Learned estimates of DFT results for possibly hypothetical materials (not first-principles results)

formula & symmetry & system & method & remark & result \\
\hline
Pd3AgZn4 & Pmmm & - & ML-r2SCAN meta-GGA & - & G-modulus 42.5 GPa \\
ZrRuSi & F-43m & (110) surface plane & ML-DFT (PBEsol) & - & work function 3.83 eV \\
A-type dysprosium(III) oxide & - & zirconium-for-dysprosium substitution & ML-HSE06 hybrid DFT & further charges may be stable; 4f levels left out & (+1/0) level relative to the valence band maximum 4.95 eV \\
Ca3Mg3H14Ir2Pb & Cmcm & - & ML-r2SCAN meta-GGA & - & E_f -0.51 eV/atom \\
zirconium (Zr) & C2/m & Sc as a dilute alloying solute & ML-r2SCAN+rVV10 & - & E_sol relative to the pure solute element 0.08 eV \\
KAu3GeS4 & Pbca & - & ML-HSE06 hybrid DFT & - & predicted band-gap energy 2.67 eV \\
Ag21Hg3Si7BO32 & R3 & - & ML-r2SCAN meta-GGA & - & G-modulus 20.4 GPa \\
Mn8Co15AuSn8 & F-43m & - & ML-r2SCAN meta-GGA & - & bulk modulus B_0 165 GPa \\
Ba4Sr6Pt5F40 & Pn-3m & (111) surface, from the bulk band edges & ML-r2SCAN meta-GGA & - & ionization potential 7.57 eV \\
GdPd2Ga & Pnma & (101) surface plane & ML-r2SCAN meta-GGA & - & r²SCAN ΔE_ads(C) 2.84 eV \\
Mg4Ag3Au2 & P-3m1 & - & ML-r2SCAN meta-GGA & - & G-modulus 27.4 GPa \\
Cd3Ge2Se2 & P4 & - & ML-r2SCAN+rVV10 & - & predicted band-gap energy 0.41 eV \\
Cs4Ba5La6Te3O32 & P-1 & - & ML-r2SCAN meta-GGA & - & effective mass (holes) 7.1 m0 \\
Bi6P12Ru3O40 & Immm & - & ML-r2SCAN+rVV10 & - & E_f -2.00 eV/atom \\
GaN with a P2Ti2O9 overlayer & - & - & ML-r2SCAN with hybrid band edges & a learned potential made the glass; this method failed a lab check & conduction band step from GaN to P2Ti2O9 1.51 eV \\
elemental bismuth-II & - & Ge as a dilute alloying solute & ML-r2SCAN+rVV10 & - & E_sol relative to the pure solute element 0.54 eV \\
a-B0.54Si0.46O1.73 & - & - & ML-r2SCAN with HSE06's shift & a learned potential made the glass; this method failed a lab check & predicted E_Tauc 8.21 eV \\
GaAg6BrO3F2 & P41212 & - & ML-HSE06 hybrid DFT & - & low-frequency dielectric constant 9.5 \\
Bi3AuC2 & P-3m1 & (0001) surface plane & ML-r2SCAN+rVV10 & - & work function 4.23 eV \\
MnNb5Ga2Ni16 & R-3c & - & ML-r2SCAN meta-GGA & - & bulk modulus B_0 210 GPa \\
Cd2SeTe(110)–YAg interface & - & - & ML-r2SCAN meta-GGA & - & specific interfacial energy -1.49 J m-2 \\
La4IrS3 & Cmmm & (100) surface plane & ML-RPBE & - & adsorption energy of atomic oxygen at the GGA-RPBE level -1.73 eV \\
O-terminated diamond(111)–Lu interface & - & - & ML-r2SCAN meta-GGA & - & specific interfacial energy -7.06 J m-2 \\
potassium chlorate(VII) (KClO4) & I41/a & (001) surface plane & ML-r2SCAN meta-GGA & - & specific surface energy 0.16 J m-2 \\
amorphous Zr77Si15Lu8 oxide & - & - & ML-r2SCAN+rVV10 & a learned potential made the glass & E_form -3.57 eV/atom \\
Mg2Rh3Si & P63/mmc & - & ML-r2SCAN meta-GGA & - & plasma frequency 3.92 eV \\
monolayer MoSSe (Se side down) on HfSiS & - & - & ML-r2SCAN+rVV10 with HSE06 band edges & this method failed a lab check & n-type Schottky barrier height 1.17 eV \\
AgVO2(OH)2 & C2/c & - & ML-r2SCAN+rVV10 & - & bulk modulus B_0 50.9 GPa \\
PbTiO3/LaScO3 on SrTiO3(001) & - & - & an ML model of a dielectric-dependent hybrid+SOC & this method failed a lab check & conduction band step from PbTiO3 to LaScO3 2.80 eV \\
P43212 Y2Ge2O7(100) on Pcca BiGaO3(001), fit 2 & - & - & ML-r2SCAN+rVV10 with HSE06 band edges & - & valence band step from BiGaO3 to Y2Ge2O7 -1.86 eV \\
P21/c La2SiO5(10-1) on Cc Cu2GeSe3(010) & - & - & ML-r2SCAN+rVV10 with HSE06 band edges & - & valence band step from Cu2GeSe3 to La2SiO5 -2.93 eV \\
NaHg11Zn5RhO18 & P1 & - & ML-HSE06 hybrid DFT & - & predicted band-gap energy 1.55 eV \\